ML-r²SCAN+U predicts that Er2Mn2O7 (space group Fd-3m) (at 300 K) has a lattice thermal conductivity κ_pure of isotopically pure material of 5 W/m-K.
ML-r2SCAN meta-GGA gives Sr4SbAsO9 (space group Pnnm) an average LTC at 300 K excluding isotope scattering, from r2SCAN Boltzmann transport calculations of 2.0 W/m-K.
ML-r²SCAN+U gives CoCr2TaBa4O12 (space group C2) (T/K = 300) a lattice thermal conductivity κ_pure of isotopically pure material of 4 W/m-K.
ML-r²SCAN+rVV10 gives AlHgPO (space group R3m) an average LTC at 300 K excluding isotope scattering, from r2SCAN Boltzmann transport calculations of 6 W/m-K.
ML-r²SCAN+rVV10 gives Ca6As3N (space group R-3) (T/K = 300) a lattice thermal conductivity κ_pure of isotopically pure material of 2.9 W/m-K.
ML-r2SCAN meta-GGA gives WMg3N4 (space group Pmn21) (T/K = 300) a lattice thermal conductivity κ_pure of isotopically pure material of 41 W/m-K.
ML-r2SCAN meta-GGA gives Li3RhH4 (space group Cmcm) (at 300 K) a lattice thermal conductivity κ_pure of isotopically pure material of 4 W/m-K.
ML-r²SCAN+rVV10 gives ZnDyCsSe3 (space group Cmcm) (temperature: 300) an average LTC at 300 K excluding isotope scattering, from r2SCAN Boltzmann transport calculations of 1.6 W/m-K.
ML-r2SCAN meta-GGA predicts that ZnO2 (space group C2/c) (at 300 K) has a lattice thermal conductivity κ_pure of isotopically pure material of 12 W/m-K.
ML-r2SCAN meta-GGA predicts that Al4YN5 (space group P21) has an average LTC at 300 K excluding isotope scattering, from r2SCAN Boltzmann transport calculations of 24 W/m-K.
ML-r2SCAN meta-GGA predicts that Ga20MnY11O48 (space group C2) (T/K = 300) has a lattice thermal conductivity κ_pure of isotopically pure material of 4 W/m-K.
ML-r²SCAN+rVV10 predicts that PbCuLa3Se7 (space group P63) has an average LTC at 300 K excluding isotope scattering, from r2SCAN Boltzmann transport calculations of 1.0 W/m-K.